Predictions of a model fitted to DFT for materials that may not exist (not first-principles results):

| compound | space group | system | theory | remark | result |
|---|---|---|---|---|---|
| InxGa1−xAs (x = 0.25)/AlxGa1−xAs (x = 0.625) heterostructure grown on InSb(001) | - | - | ML-HSE06 + SOC | this method failed a lab check | band offset CBM(Al0.625Ga0.375As) − CBM(In0.25Ga0.75As) 0.64 eV |
| rhombohedral Ba2AuAs (barium gold arsenide) | R-3m | (10-11)-oriented surface, from the bulk band edges | ML-DFT-HSE06 | - | valence band maximum below the vacuum level 3.21 eV |
| CuMnTeSe | I212121 | - | ML-DFT-r2SCAN | without LO-TO splitting | highest Γ-point phonon frequency 222 cm-1 |
| amorphous AlSiSrON (20.9 at.% Al, 15.5 at.% Si, 2.3 at.% Sr, 54.5 at.% O and 6.7 at.% N) | - | - | an ML model of a learned potential | - | density (d) 2.81 g/cm3 |